Output of a DFT surrogate for possibly hypothetical materials:

compound	symmetry	theory	estimated band gap [eV]
KLi₂PS₄	I4̄2m	ML-hybrid DFT (HSE06)	3.56
Ca9Bi3N2	P-3m1	ML-hybrid DFT (HSE06)	0.00
ordered Mg₂CdBeTe₃Se₀.₅S₀.₅	P1̄	ML-hybrid DFT (HSE06)	2.83
Li6Hf4Cu2TeN3O2	P-1	ML-hybrid DFT (HSE06)	0.00
Cd₄Cu₈O₁₂Sn₄Te₃Zr	P1	ML-hybrid DFT (HSE06)	1.00
Cd₃GaLiSe₄Te	R3̄m	ML-hybrid DFT (HSE06)	0.51
Mo₃Na₂O₁₂Th	C2/c	an ML model of an optimally tuned hybrid with spin-orbit coupling	5.92
CuGdH₃O₇S	Pnma	ML-hybrid DFT (HSE06)	4.30
Mo₇RuS₁₆	P1	ML-hybrid DFT (HSE06)	0.88
F₈K₃Pa	I4/mmm	ML-hybrid DFT (HSE06)	6.78
IrTe3	Im-3	ML-hybrid DFT (HSE06)	0.00
As₂Na₈Te	R3̄m	ML-DD-r²SCANH with r²SCAN's spin-orbit coupling	1.51
BaLi₂Sb₂	I4/mmm	ML-hybrid DFT (HSE06)	0.00
C₆H₁₆N₄O₆	P2₁/c	ML-hybrid DFT (HSE06)	5.82
ordered Ag₃BiSe₁.₅S₁.₅	P2₁/c	ML-hybrid DFT (HSE06)	1.32
Cl₂Cs₄FH	P2/m	ML-hybrid DFT (HSE06)	4.46
NaMgHgTa2N5	Cc	ML-hybrid DFT (HSE06)	2.84
AsF₁₃Ta₂Te	P2₁/c	ML-HSE06+D3	6.03
Ba₂Ge	Pnma	ML-hybrid DFT (HSE06)	0.29
CdInLiMgTe₄	I4̄	ML-hybrid DFT (HSE06)	2.32
BiCs₁₂O₁₁Sb₇Se₇	P3	ML-hybrid DFT (HSE06)	2.58
Ag₂Bi₂O₆Sr	C2/m	ML-hybrid DFT (HSE06)	0.66
AlAsCdTe	Pmn2₁	ML-DD-RSH-CAM with spin-orbit coupling	1.91
CaNb2Sb2O9	I4/mmm	ML-hybrid DFT (HSE06)	2.34